# Machine-learning estimates for known or invented materials (not first-principles results)

| Formula | Symmetry | System | Theory | Remark | Result |
|---|---|---|---|---|---|
| Li$_{3}$Tl$_{2}$RhO$_{6}$ (lithium thallium rhodium oxide) | C2/m, monoclinic | - | ML-r²SCAN | without LO-TO splitting | highest Γ-point phonon frequency 553 cm^-1 |
| Pd$_{5}$In$_{3}$/GaN (10-10) metal-semiconductor junction | - | - | ML-r²SCAN with HSE06 band edges | this method failed a lab check | n-type Schottky barrier 1.44 eV |
| Th2SiC | P63/mmc | - | ML-PBEsol+SOC | - | electrical resistivity at 300 K 75 μΩ-cm |
| Co$_{55}$B$_{16}$Hf$_{21}$Ba$_{8}$ amorphous alloy | - | - | ML-r²SCAN | a learned potential made the glass | dens. 9.40 g/cm³ |
| Tl(0001) on CaF2(111) (fluorite structure) | - | - | ML-r²SCAN+rVV10 | this method failed a lab check | work of interfacial separation per unit area 0.28 J/m² |
| Tc (0001) on Ag$_{2}$O$_{3}$ (110) | - | - | ML-r²SCAN+rVV10 with HSE06 band edges | this method failed a lab check | n-type Schottky barrier 0.27 eV |
| LaTa$_{2}$NbN$_{6}$ (lanthanum tantalum niobium nitride) | I-4m2, tetragonal | - | ML-HSE06 | - | electronic part of the relative permittivity (ε$_{el}$) 9.9 |
| CaMg$_{6}$V$_{2}$PO$_{14}$ | P2$_{1}$/c, monoclinic | - | ML-HSE06 | - | electronic part of the relative permittivity (ε$_{el}$) 3.34 |
| ZrAlSi (zirconium aluminum silicide) | Cmcm, orthorhombic | (150)-oriented surface | an ML model of the study of adsorption in HSE06+D4 (starting from r²SCAN+rVV10's structures) | - | ΔE$_{ads}$(CO) at the HSE06-D4 level -1.67 eV |
| a-Al$_{0.53}$Si$_{0.28}$Hf$_{0.19}$O$_{0.694}$N$_{0.694}$ | - | - | ML-r²SCAN+rVV10 | a learned potential made the glass | dens. 4.66 g/cm³ |
| CaFeCoC$_{2}$ (calcium iron cobalt carbide) | P-3m1, trigonal | - | ML-r²SCAN | - | bulk modulus B$_{0}$ 147 GPa |
| a-Zn$_{30}$Si$_{49}$In$_{21}$ | - | - | ML-r²SCAN with HSE06's shift | a learned potential made the glass; this method failed a lab check | predicted E$_{Tauc}$ 1.10 eV |
| junction between PbSnO$_{3}$ and Na$_{0.5}$Ag$_{0.5}$Nb$_{0.25}$Sb$_{0.75}$O$_{3}$, coherently strained to (001)-oriented CaZr$_{0.75}$Ti$_{0.25}$O$_{3}$ | - | - | an ML model of a dielectric-dependent hybrid+SOC | this method failed a lab check | valence band offset (PbSnO$_{3}$ relative to Na$_{0.5}$Ag$_{0.5}$Nb$_{0.25}$Sb$_{0.75}$O$_{3}$) 0.26 eV |
| Pt$_{3}$Ge$_{2}$ (platinum germanide) | P-3m1, trigonal | (10-13)-oriented surface | ML-r²SCAN | - | work function 4.92 eV |
| (111) intermetallic Rh$_{7}$Al surface | Fm-3m, cubic | - | ML-r²SCAN | - | specific surface energy 2.11 J/m² |
| (211) intermetallic LaNi$_{2}$Zn$_{4}$ surface | P4$_{2}$/mnm, tetragonal | - | ML-RPBE | - | E$_{ads}$(H) from RPBE -0.37 eV |
| GeBr2 | Pnma | - | ML-HSE06 | - | electronic part of the relative permittivity (ε$_{el}$) 5.02 |
| Na$_{3}$MoO$_{5}$ (sodium molybdenum oxide) | P2$_{1}$/c, monoclinic | - | ML-r²SCAN+U | - | effective mass of electrons 26.1 m_e |
| (001) intermetallic Sc$_{4}$Pd$_{3}$Cu surface | Pmm2, orthorhombic | - | ML-r²SCAN | - | work function 3.30 eV |
| BTa$_{7}$O$_{19}$ | P-6c2, hexagonal | single B ↔ Ta site swap, charge: 0 | ML-r²SCAN | - | ΔE for site exchange of a nearby atom pair 2.79 eV |
| BaMg2Se3 | Pm | Re on Mg's site | ML-HSE06 | further charges may be stable | (+/0) donor level above the valence band 1.41 eV |
| Nb$_{5}$VNi$_{8}$Mo$_{4}$P$_{8}$ | P4/mmm, tetragonal | - | ML-r²SCAN | - | ΔE$_{f}$ -0.71 eV atom⁻¹ |
| P-3m1 HfSe2(0001) on R-3m TlSbTe2(10-14) | - | - | ML-r²SCAN+rVV10 with HSE06 band edges | - | valence band offset (HfSe$_{2}$ relative to TlSbTe$_{2}$) -0.94 eV |
| CuTe on AlN(0001) | - | - | ML-r²SCAN with HSE06 band edges | this method failed a lab check | n-type Schottky barrier 1.85 eV |